Approximate values: calculated results with some random noise added.

As for NiSi/Si(110), with Ti segregation (remark: this method failed its lab check), the hole injection barrier with approximate r2SCAN with HSE06 band edges comes out at 0.35 eV.
Q: What is the approximate HSE06 metastable (0/-1) thermodynamic transition level below the conduction band edge for a F–Al defect pair (F_{i}–Al_{Zr}) in monoclinic O2Zr (#14) (remark: Al_Zr–F_i(0) can rearrange into a lower defect; Al_Zr–F_i can rearrange into a lower defect)? A: about 3.05 eV.
Note that the approximate HSE06 binding energy Eb for (Al_{Si}–H_{i})^• from Al_{Si}^× + H_{i}^• (isolated defects minus complex) for a H–Al defect pair (H_{i}–Al_{Si}) in quartz (O2Si) (#154) is about 0.46 eV.
With the approximate r2SCAN (VASP, relaxed, force limit: 0.015, spin orbit: False) functional, the change in electron Schottky barrier height for substitutional Sb on Ge site 3 of plane 4, with 1 Ge and 3 Si nearest neighbors, in sample 2 of an amorphous Ti0.50(Si,Ge)0.50 contact to Si0.5Ge0.5 works out to about -0.44 eV.
Going by approximate r2SCAN+rVV10 with HSE06 band edges, the hole injection barrier for the fcc Pt(110)/cubic GaN(110) interface (remark: this method failed a lab check: a barrier's change between two metals on one substrate) should be 1.10 eV.
Property: (0/-1) thermodynamic transition level above the valence band edge; system: Cl on O's site next to Zn on Cu's site in Cu2O (Pn-3m) (remark: the host may rearrange around Cl_O–Zn_Cu(-1)); approximate HSE06 value: about 1.81 eV.
Within the approximate r2SCAN+rVV10 with HSE06 band edges approximation, the electron injection barrier for the CsCl-type HoHg(100)/tetragonal BaHfN2(001) interface (remark: this method failed a lab check: a barrier's change between two metals on one substrate; 4f levels left out) takes the value 0.07 eV.
For the conduction band offset (Ca3WO6 relative to Si3N4) for the double perovskite Ca3WO6(10-1)/hexagonal Si3N4(10-10) interface, the approximate r2SCAN+rVV10 with HSE06 band edges value is -3.28 eV.
Estimated segregation energy at the most favorable site for ruthenium containing dissolved iron at 800 kelvin (approximate r2SCAN): about -0.60 eV.
For a system consisting of Se for Si in plane 3 (site 3, with 4 Si as neighbours) at a contact of amorphous Co0.50Si0.50 on Si, sample 2, the approximate r2SCAN (VASP, relaxed) segregation energy relative to the bulk is about -0.77 eV.
In the case of N on O's site next to N on O's site in cubic Y2O3 (Ia-3) (remark: N_O–N_O(+4) may not be converged; the host may rearrange around N_O–N_O(+4)), the binding energy Eb for (N_{O}–N_{O})^•••• from N_{O}^•• + N_{O}^•• (isolated defects minus complex) from approximate r2SCAN is about 2.8 eV.
For reference, the approximate HSE06 (+1/-1) thermodynamic transition level above the valence band edge for a C–As defect pair (C_{Si}–As_{Si}) in 4H-CSi (remark: at or just beyond a band edge in HSE06) is 2.93 eV.
For the three-dimensional migration energy of Au migration by the interstitial mechanism in SiC (F-43m, 3C, charge +1), approximate HSE06 yields about 1.75 eV.
For a system consisting of Hg0.4375Cd0.5625Se/In0.875Al0.125As0.6875P0.3125, pseudomorphic on GaSb(110), the approximate HSE06 + SOC valence band offset (Hg0.4375Cd0.5625Se relative to In0.875Al0.125As0.6875P0.3125) is about -0.51 eV.
With the approximate PBE0 functional, the (0/-1) thermodynamic transition level above the valence band edge for a H–Mg defect pair (H_{i}–Mg_{Si}) in beta-N4Si3 (#176) works out to 1.1 eV.
The short answer is that the approximate r2SCAN+rVV10 with HSE06 band edges conduction band offset (Sr2ZnN2 relative to SmSI) for the tetragonal Sr2ZnN2(001)/rhombohedral SmSI(0001) interface (remark: 4f levels left out) is 0.46 eV.
